Calculated results with some random noise added

Q: What does approximate r²SCAN give for Pt migration by the interstitial mechanism in GaAs (F-43m) (zinc-blende, charge 0)?
A: The E_mig for 3D diffusion is 0.73 eV.

Task: estimate the approximate r²SCAN result for Cr migration by the interstitial mechanism in InP (F-43m) (zinc-blende, charge +1, unpaired electrons: 5).
Answer: E_mig for 3D diffusion 0.92 eV

Task: estimate the approximate r²SCAN result for Se migration by the vacancy mechanism in ZnS (F-43m) (zinc-blende, on S's site, paired with a vacancy of S, charge +2).
Answer: E_mig for 3D diffusion 1.77 eV

Task: estimate the approximate HSE result for interstitial Hf diffusion in 3C-carborundum (#216) (charge state +4).
Answer: E_mig for 3D diffusion 2.75 eV